According to ML-HSE, BaRe2O8 (P3c1) has a clamped-ion polarisability of 17.1 Å³ per formula unit.

According to ML-r²SCAN, GdSbO4 (P21/c) has a clamped-ion polarisability of 9.3 Å³ per formula unit.

At the ML-HSE level, Zn3CdSiGe3As8 (I-42d) shows a clamped-ion polarisability of 60.7 Å³ per formula unit.

At the ML-r²SCAN and r²SCAN+rVV10 level, NbSe2Cl2 (P-1) shows a clamped-ion polarisability of 17.2 Å³ per formula unit.

According to ML-r²SCAN, CaTcF6 (P21/m) has a clamped-ion polarisability of 8.3 Å³ per formula unit.

According to ML-PBEsol+U, NbLa2TaO6 (P21/c) has a clamped-ion polarisability of 23.2 Å³ per formula unit.

According to ML-r²SCAN and HSE06, AgAuCl6 (P-1) has a clamped-ion polarisability of 25.4 Å³ per formula unit.

At the ML-r²SCAN level, Ac3TaO7 (P-1) shows a clamped-ion polarisability of 22.9 Å³ per formula unit.

At the ML-r²SCAN level, AgCu2F6 (P21/c) shows a clamped-ion polarisability of 11.4 Å³ per formula unit.

At the ML-HSE level, SnMgFeSe3 (Cm) shows a clamped-ion polarisability of 25.9 Å³ per formula unit.

At the ML-HSE level, CdMnCr4O8 (C2) shows a clamped-ion polarisability of 20.8 Å³ per formula unit.

At the ML-HSE level, Sr2InIrO6 (C2/m) shows a clamped-ion polarisability of 18.5 Å³ per formula unit.